Rough figures, taken from calculations and perturbed at random.

We report the approximate r2SCAN upper bound on the migration barrier (in all three dimensions) for Li diffusing interstitially in wurtzite beryllium oxide (q = +1) as about 1.9 eV.
In the case of Cl diffusing interstitially in ordered zinc-blende InGaAs2 (q = +1), the upper bound on the migration barrier (in all three dimensions) from approximate r2SCAN is about 1.3 eV.
Based on approximate r2SCAN, the upper bound on the migration barrier (in all three dimensions) for Co migration by the interstitial mechanism in WSe2 (P63/mmc, bulk 2H, charge 0, unpaired electrons: 1) (remark: At the lowest form or the saddle a carrier is only weakly bound, and spreads over much of the supercell) is estimated at 2.2 eV.
At the approximate r2SCAN level, the upper bound on the migration barrier (in all three dimensions) for the Sn–vacancy pair moving on the Ru sublattice in ruthenium is about 3.1 eV.
Result for the La–vacancy pair moving on the Al sublattice in θ-aluminum oxide (q = -3) (remark: The r2SCAN search in the smaller supercell gave a path whose top lies 0.3 eV above this path's highest saddle in that same cell), approximate r2SCAN level, upper bound on the migration barrier (in all three dimensions): 3.84 eV.
Estimated upper bound on the migration barrier (within the (1 0 0) plane) for B migration by the interstitial mechanism in HfO2 (P21/c, monoclinic, charge +3) (approximate r2SCAN): 1.20 eV.
According to approximate r2SCAN, the upper bound on the migration barrier (in all three dimensions) for Br diffusing interstitially in rutile germania (q = +1) equals about 1.25 eV.
Entry for the S–vacancy pair moving on the O sublattice in α-quartz germania (q = +2): approximate r2SCAN upper bound on the migration barrier (in all three dimensions) = about 2.83 eV.
Evaluating the upper bound on the migration barrier (in all three dimensions) for Cu diffusing interstitially in monoclinic hafnia (q = +1) with approximate r2SCAN gives 2.70 eV.
For the upper bound on the migration barrier (in all three dimensions) for La diffusing interstitially in zircon-type ZrSiO4 (q = +3) (remark: In r2SCAN a form with the displaced host atom further from the guest, or the host further rearranged, lies up to 0.2 eV below the lowest compact form), the approximate r2SCAN value is about 2.26 eV.
Next is Sn diffusing interstitially in hexagonal lanthana (q = +4), where approximate r2SCAN puts the upper bound on the migration barrier (in all three dimensions) at about 3.21 eV.
For Si diffusing interstitially in monoclinic zirconium dioxide (q = +4), we find the approximate r2SCAN upper bound on the migration barrier (in all three dimensions) to be about 3.23 eV.
